Estimates, from a fitted model

For each compound: ML-estimated linear thermal expansion coefficient [10⁻⁶/K]; ML-estimated θ_D [kelvins]
Zn<sub>0.86</sub>Ni<sub>0.14</sub>O: 6.1 424
AlEr<sub>2</sub>La<sub>3</sub>BaO<sub>10</sub>: 10.1 404
TiC0.92N0.08: 8.4 933
Li2Ho2B2WO10: 9.4 429
WEr<sub>2</sub>O<sub>6</sub>: 7.1 407
V0.25Mn0.75: 15.1 454
Si<sub>2</sub>N<sub>2</sub>Te: 6.6 405
ReI<sub>4</sub>: 28.1 107